# Learned estimates of DFT results for materials that may not exist

The (10-12) surface of Y2Os3Zn (space group P63/mmc) was studied in ML-r2SCAN, where its surface energy σ equals 1.88 J/m^2. The (101) surface of Rb3CuO2 (space group P41212) was studied in ML-r²SCAN+rVV10, where its surface energy σ equals 0.40 J/m^2. Within ML-r2SCAN, the (111) face of tetragonal Ti3Zn7 (space group P4/mmm, #123) is found to have a surface energy σ of 1.67 J/m^2. The (110) face of triclinic C32H28N2O6S2 (space group P-1, #2) was studied in ML-r²SCAN+rVV10, where its surface energy σ equals 0.12 J/m^2.